Surrogate-model predictions

At the estimated r2SCAN+rVV10 level, ZnIn2Se4 (100) on top of Sr3Ti2O7 (001) shows an interface separation energy of 0.2 J m-2.
At the estimated r2SCAN+rVV10 level, IrO2 (100) on top of BaSiO3 (001) (remark: this method failed a lab check: work of separation) shows an interface separation energy of 1.3 J m-2.
At the estimated r2SCAN+rVV10 level, MnPd (101) on top of GdScO3 (100) (remark: this method failed a lab check: work of separation) shows an interface separation energy of 2 J m-2.
According to estimated r2SCAN+rVV10, MgAu (110) on top of Cu (110) has an interface separation energy of 2.7 J m-2.
At the estimated r2SCAN+rVV10 level, Pt5Se4 (001) on top of SrTiO3 (110) (remark: this method failed a lab check: work of separation) shows an interface separation energy of 0.6 J m-2.
At the estimated r2SCAN+rVV10 level, TaC (100) on top of DyNiSb (100) (remark: this method failed a lab check: work of separation) shows an interface separation energy of 2 J m-2.
At the estimated r2SCAN+rVV10 level, KPrO2 (10-14) on top of SrAl4O7 (110) shows an interface separation energy of 1.5 J m-2.
According to estimated r2SCAN+rVV10, Fm-3m Pb(100) on P63/mmc Cd(0001) has an interface separation energy of 0.9 J m-2.
At the estimated r2SCAN+rVV10 level, P6/mmm LaZn5(11-21) on P42/mnm CrO2(110) shows an interface separation energy of 2.3 J m-2.
At the estimated r2SCAN+rVV10 level, RbPrSe2 (0001) on top of InN (10-10) shows an interface separation energy of 0.5 J m-2.
At the estimated r2SCAN+rVV10 level, Pm-3n Nb3Pt(100) on P63/mmc Hf(0001) shows an interface separation energy of 4.5 J m-2.
According to estimated r2SCAN+rVV10, TiSi2 (001) (Fddd) on top of Y5Si3 (0001) has an interface separation energy of 2.8 J m-2.
According to estimated r2SCAN+rVV10, P42/ncm AuI(001) on P3121 Se(10-10) has an interface separation energy of 0.2 J m-2.
At the estimated r2SCAN+rVV10 level, Mg(0001) on CoSi(110) (FeSi structure) (remark: this method has passed no lab check, and failed one on pairs that react) shows a work of interfacial separation per unit area of 2 J m-2.
According to estimated r2SCAN+rVV10, VTc (111) on top of YNi2 (100) has an interface separation energy of 3.9 J m-2.
At the estimated r2SCAN+rVV10 level, V3Sb (110) on top of RbDyO2 (10-14) (remark: this method failed a lab check: work of separation) shows an interface separation energy of 2 J m-2.
At the estimated r2SCAN+rVV10 level, I-43d Cu15Si4(110) on P-6m2 ZrTe(10-10) shows an interface separation energy of 1.2 J m-2.
At the estimated r2SCAN+rVV10 level, hexagonal C (0001) on top of cubic CuI (110) (remark: this method failed a lab check: work of separation) shows an interface separation energy of 0.2 J m-2.
At the estimated r2SCAN+rVV10 level, SrPd2 (100) on top of HoTe (100) shows an interface separation energy of 1.8 J m-2.
According to estimated r2SCAN+rVV10, R-3m RbTmO2(10-14) on P-3m1 HfSe2(0001) has an interface separation energy of 0.4 J m-2.
At the estimated r2SCAN+rVV10 level, LaCu2 (10-10) on top of TiH2 (101) shows an interface separation energy of 1.8 J m-2.
At the estimated r2SCAN+rVV10 level, the ZrN (110) (rock salt type)/CoAl (110) interface (remark: this method has passed no lab check, and failed one on pairs that react) shows a work of interfacial separation per unit area of 3.2 J m-2.
According to estimated r2SCAN+rVV10, the ZrC (001) (rock salt type)/Pd (001) interface (remark: this method has passed no lab check, and failed one on pairs that react) has a work of interfacial separation per unit area of 3.2 J m-2.
According to estimated r2SCAN+rVV10, LaCd (110) on top of CuGaSe2 (110) (remark: this method failed a lab check: work of separation) has an interface separation energy of 1.8 J m-2.
At the estimated r2SCAN+rVV10 level, YF3 (010) on top of MgSe2 (110) shows an interface separation energy of 0.6 J m-2.
At the estimated r2SCAN+rVV10 level, NaBr (110) on top of BAs (110) shows an interface separation energy of 0.3 J m-2.
According to estimated r2SCAN+rVV10, K(110) on Ta2Si(112) (CuAl2 structure) (remark: this method has passed no lab check, and failed one on pairs that react) has a work of interfacial separation per unit area of 1.1 J m-2.
According to estimated r2SCAN+rVV10, Pm-3m SrTl(100) on I41/a BaMoO4(101) (remark: this method failed a lab check: work of separation) has an interface separation energy of 0.9 J m-2.
According to estimated r2SCAN+rVV10, Hf (10-10) on top of CoSn (10-10) has an interface separation energy of 3.9 J m-2.
At the estimated r2SCAN+rVV10 level, hexagonal BN (0001) on top of LiTa3O8 (010) shows an interface separation energy of 0.3 J m-2.
At the estimated r2SCAN+rVV10 level, the TiB (101) (FeB type)/Sb (0001) interface (remark: this method has passed no lab check, and failed one on pairs that react) shows a work of interfacial separation per unit area of 1.5 J m-2.
At the estimated r2SCAN+rVV10 level, Nb3Te4 (10-10) on top of BaWO4 (101) (remark: this method failed a lab check: work of separation) shows an interface separation energy of 0.9 J m-2.